Output of a DFT surrogate.

Compound, Symmetry, Functional, Second-order elastic constant C11 [GPa]
Hf₅MoGe₄, P4/m, ML-r2SCAN, 276
BaSrCa₂, Cmcm, ML-r2SCAN, 24
Nb₃V₂Ga₇Au₃, P3m1, ML-r2SCAN, 219
Hf3Ga4Ge4, P2/m, ML-r2SCAN, 183
Mg₂In₂Te₅, P3̄m1, ML-r2SCAN+rVV10, 56
FeHfZrZn, P4mm, ML-r2SCAN, 192
FePd₄Rb₃, P4/mmm, ML-r2SCAN, 57
TiPd₆In, P4/mmm, ML-r2SCAN, 235